Machine-learning estimates, not calculations

When C2/m HgCdO2(11-1)/P42/mnm MnF2(110) is calculated with ML-predicted r²SCAN+rVV10, the interface separation energy is 0.7 J/m^2.
We ran ML-predicted r²SCAN+rVV10 on YSi(010) (CrB type) covered by Tl(0001) (remark: this method has passed no lab check, and failed one on pairs that react) and found that its work of interfacial separation per unit area is 1.3 J/m^2.
When VSi-terminated V3Si(001) (A15 type) covered by Sr(111) is calculated with ML-predicted r²SCAN+rVV10 (remark: this method has passed no lab check, and failed one on pairs that react), the work of interfacial separation per unit area is 1.9 J/m^2.
When P63/mmc Cr2AlC(0001)/Fd-3m LaNi2(111) is calculated with ML-predicted r²SCAN+rVV10, the interface separation energy is 3 J/m^2.
We ran ML-predicted r²SCAN+rVV10 on P4/mbm Hf3Ge2(110) on P63/mcm Ti5Si3(10-10) and found that its interface separation energy is 4 J/m^2.
When CaCO3(10−14) (calcite type) covered by CuZn(110) is calculated with ML-predicted r²SCAN+rVV10 (remark: this method failed a lab check: a work of adhesion's change between two substrates), the work of interfacial separation per unit area is 0.6 J/m^2.
We ran ML-predicted r²SCAN+rVV10 on Pm-3m Ti3AlN(100)/P4/nmm CaHCl(001) (remark: this method failed a lab check: work of separation) and found that its interface separation energy is 0.4 J/m^2.
When Pm-3m HoRh(110) on I41/amd Zr9S2(001) is calculated with ML-predicted r²SCAN+rVV10, the interface separation energy is 3.1 J/m^2.